According to ML-r2SCAN+U and HSE06, FeRhGe2O7 (C2/m, No. 12) has an ε(0) of 10.4.

At the ML-r2SCANh level, Ca21B2Mo7O45 (P21) shows an ε(0) of 16.7.

At the ML-DFT (r2SCAN) level, HfSi2O6 (P32, No. 145) shows an ε(0) of 6.53.

At the ML-r2SCAN+U and HSE06 level, Ca3MgNi2Sn6O18 (P-1, No. 2) shows an ε(0) of 12.5.

At the ML-r2SCAN+U and HSE06 level, CrGaCa2O5 (Ima2, No. 46) shows an ε(0) of 12.5.

At the ML-r2SCAN0 level, Er3CrS6 (Pnnm) shows an ε(0) of 16.6.

According to ML-DFT (r2SCAN), Sn2Mg6NaK2RbO12 (Cmcm, No. 63) has an ε(0) of 10.1.

According to ML-r2SCAN and r2SCAN+rVV10, C48H26S2 (C2, No. 5) has an ε(0) of 4.00.

According to ML-DFT (r2SCAN), AlAgBa2S5 (Cmc21, No. 36) has an ε(0) of 14.4.

According to ML-r2SCAN+U+rVV10 and HSE06, ZrFe2Ba3O8 (P-3m1, No. 164) has an ε(0) of 28.1.

At the ML-DFT (r2SCAN) level, HfYO2N (I212121, No. 24) shows an ε(0) of 19.6.

According to ML-DFT (r2SCAN), BiRb2SbSe4 (P21/m, No. 11) has an ε(0) of 34.5.

At the ML-r2SCAN0 level, SrBa2F6 (Immm, No. 71) shows an ε(0) of 6.8.

According to ML-DFT (r2SCAN), novgorodovaite (Ca2(C2O4)Cl2·2H2O) has an ε(0) of 6.47.

According to ML-r2SCAN+U and HSE06, GaCo2O4 (P-1, No. 2) has an ε(0) of 10.3.

According to ML-r2SCAN+U and HSE06, RuCu2Co2La2BaO10 (C2/c, No. 15) has an ε(0) of 21.0.

According to ML-r2SCAN and r2SCAN+rVV10, CdMg2Tm2HoRb3Te9 (P1, No. 1) has an ε(0) of 11.5.

According to ML-DFT (r2SCAN), Sn3MgO6 (Cmmm, No. 65) has an ε(0) of 17.6.

According to ML-DFT (r2SCAN), Ga2GeB2O8 (P21/c) has an ε(0) of 9.1.

At the ML-PBEsol+U level, Mn3Np2H3Cl3O8 (Pnma, No. 62) shows an ε(0) of 12.0.

According to ML-PBEsol+U, RuYO4 (C2/c, No. 15) has an ε(0) of 26.4.

According to ML-r2SCAN+U, with HSE06's ε∞, Cs2P3O8 (P4bm, No. 100) has an ε(0) of 5.86.

According to ML-r2SCAN+U and HSE06, YZrCaO6 (P42nm) has an ε(0) of 14.9.

At the ML-DFT (r2SCAN) level, BaAl2S4 (Pnma) shows an ε(0) of 9.6.